Surrogate-model predictions

LaPb₃ (100) on top of Sc₃InN (110) | ML-predicted r2SCAN+rVV10 | W_sep 1.62 J m⁻²
NiSb (0001) on top of Pb (100) | ML-predicted r2SCAN+rVV10 | W_sep 2.17 J m⁻²